Neural-network predictions (not simulated directly):

orthorhombic CrRu2Pt3 [#65] | ML-r²SCAN | formation energy: -0.14 eV per atom
trigonal SrTi15Ta12O6 [#162], (0001) surface | ML-r²SCAN | E_vac − EF: 2.36 eV
Zn(10-10)/single-layer PtS2 contact | ML-r2SCAN+rVV10 with HSE06 band edges (remark: this method failed a lab check) | Ec − EF at the interface: 0.78 eV
cubic WRh7 [#225], (100) surface | ML-r²SCAN | E_surf: 2.70 J/m²
monoclinic Ag3Co(PO4)2 [#4] | ML-HSE06 | optical dielectric constant: 4.11
monoclinic ScGdTi2O7 [#4] | ML-r2SCAN+U | bulk elastic modulus: 180 GPa
tetragonal C5H4CuO4 [#92] | ML-HSE06 | predicted VBM–CBM gap: 3.99 eV
amorphous SiO2/HfO2 with an oxide layer of 50% Ge and 50% Y, at 3.6×10¹⁴ cations/cm² | ML-r²SCAN (remark: a learned potential made the glass; this method failed a lab check; the HfO2 is largely crystalline) | ΔVT: -0.190 V
Sc2Ti4TcO4 [R3m] | ML-r²SCAN | predicted VBM–CBM gap: 0.00 eV
VIr on Si(111), with segregated Er | ML-r2SCAN with HSE06 band edges (remark: this method failed a lab check; 4f levels left out) | Ec − EF at the interface: 0.46 eV
BaSc2Te4 [Imma] | ML-r2SCAN+rVV10 | bulk elastic modulus: 40.6 GPa
rhombohedral bismuth [#166], Mg at infinite dilution | ML-r2SCAN+rVV10 | solution energy relative to the elemental solute: 0.38 eV
AgLaOS(001) [P4/nmm]/Sc2O3(100) [Ia-3] heterointerface | ML-r2SCAN+rVV10 with HSE06 band edges | valence-band edge of AgLaOS above that of Sc2O3: 2.22 eV
Lu4Ir7Ge6 [Im-3m], (111) surface | ML-RPBE | O adsorption energy (RPBE): -0.49 eV
InMoO4(O2) [P21/c] | ML-r2SCAN+rVV10 | CBM effective mass: 14.4 m_e
hexagonal HfZrC2 [#194], (10-10) surface | ML-r²SCAN | E_surf: 2.38 J/m²
orthorhombic CaPtCu [#62], (101) surface | ML-r²SCAN | E_vac − EF: 2.83 eV
triclinic PdSi4P4 [#1] | ML-r²SCAN | Drude plasma energy ħΩ_p: 0.73 eV
hexagonal La3MoN3 [#176] | ML-r²SCAN | formation energy: -1.21 eV per atom
amorphous Ge0.69La0.27Y0.04O1.365N0.32 | ML-r2SCAN+rVV10 (remark: a learned potential made the glass) | Young's modulus: 82 GPa
monoclinic nickel selenate [#15], at 300 K | ML-r2SCAN+U | phonon thermal conductivity of the isotopically pure crystal: 5.3 W/m·K
R-3m Al4C3(0001) on P63/mmc CuAlO2(11-20) | ML-r2SCAN+rVV10 with HSE06 band edges | valence-band edge of Al4C3 above that of CuAlO2: 0.86 eV
amorphous (ZnO)0.749(Ga2O3)0.117(ZrO2)0.134 | ML-r²SCAN (remark: a learned potential made the glass) | total dielectric constant (electronic + ionic): 14.1
RbMnF3(110) [Pm-3m]/InP(110) [F-43m] heterointerface | ML-r2SCAN+rVV10 with HSE06 band edges | valence-band edge of RbMnF3 above that of InP: -2.01 eV